# Predictions of a model fitted to DFT for materials that may not exist (not simulated directly)

We ran ML-r2SCAN+rVV10 on P5H4O3 (space group P2_1/c, no. 14) and found that its speed of longitudinal sound waves is 3.64 km s⁻¹.
When ZnCa2Sb2 (space group Ibam, no. 72) is calculated with ML-r2SCAN+rVV10, the speed of longitudinal sound waves is 4.07 km s⁻¹.
When Sr2MnTe2F2 (space group P-4m2) is calculated with ML-r2SCAN, the speed of longitudinal sound waves is 3.90 km s⁻¹.
When Ni3Al12Ho3Y3B (space group Cm, no. 8) is calculated with ML-r2SCAN, the speed of longitudinal sound waves is 5.91 km s⁻¹.
We ran ML-r2SCAN+U+rVV10 on Ti3CrO10 (space group P-4m2, no. 115) and found that its speed of longitudinal sound waves is 7.01 km s⁻¹.
When SnPtAc (space group P-62m, no. 189) is calculated with ML-r2SCAN, the speed of longitudinal sound waves is 3.59 km s⁻¹.
When BiRaO3 (space group C2/m, no. 12) is calculated with ML-r2SCAN, the speed of longitudinal sound waves is 4.30 km s⁻¹.
When Na2In2SiTe6 (space group Cc) is calculated with ML-r2SCAN, the speed of longitudinal sound waves is 2.41 km s⁻¹.
When SeAgSn2Ge (space group Imm2) is calculated with ML-r2SCAN, the speed of longitudinal sound waves is 3.33 km s⁻¹.
We ran ML-r2SCAN on Au2Y3Ca (space group Pmc2_1, no. 26) and found that its speed of longitudinal sound waves is 3.47 km s⁻¹.
When Al2HfLa5O5 (space group C2/m, no. 12) is calculated with ML-r2SCAN, the speed of longitudinal sound waves is 4.91 km s⁻¹.
We ran ML-r2SCAN on YbKGeTe4 (space group P2_1, no. 4) and found that its speed of longitudinal sound waves is 2.45 km s⁻¹.